ML estimates for materials that may not exist (not calculations).

Q: What does ML-r2SCAN with HSE06's shift give for glassy Bi0.73B0.27OxNy (N/(N+O) = 0.74) (remark: a learned potential made the glass; this method failed a lab check)?
A: The predicted Tauc gap is 2.0 eV.

Q: What does ML-r2SCAN with HSE06's shift give for glassy Ag6As14S56Se24 (remark: a learned potential made the glass; this method failed a lab check)?
A: The predicted Tauc gap is 1.5 eV.

Task: estimate the ML-r2SCAN with HSE06's shift result for glassy Ag15In22Te63 (remark: a learned potential made the glass; this method failed a lab check).
Answer: predicted Tauc gap 0.6 eV

Q: What does ML-r2SCAN with HSE06's shift give for glassy Si0.84Mg0.16OxNy (N/(N+O) = 0.79) (remark: a learned potential made the glass; this method failed a lab check)?
A: The predicted Tauc gap is 4.8 eV.

Q: What does ML-r2SCAN with HSE06's shift give for glassy Ta0.58Si0.31Y0.11O2.235 (remark: a learned potential made the glass; this method failed a lab check)?
A: The predicted Tauc gap is 4.9 eV.

Task: estimate the ML-r2SCAN with HSE06's shift result for glassy Ta0.6Bi0.4O2.1 (remark: a learned potential made the glass; this method failed a lab check).
Answer: predicted Tauc gap 4.1 eV

Q: What does ML-r2SCAN with HSE06's shift give for amorphous Ge55Lu19Si18S8 (remark: a learned potential made the glass; this method failed a lab check)?
A: The predicted Tauc gap is 1.2 eV.

Task: estimate the ML-r2SCAN with HSE06's shift result for glassy Al0.73Y0.27O1.5 (remark: a learned potential made the glass; this method failed a lab check).
Answer: predicted Tauc gap 5.8 eV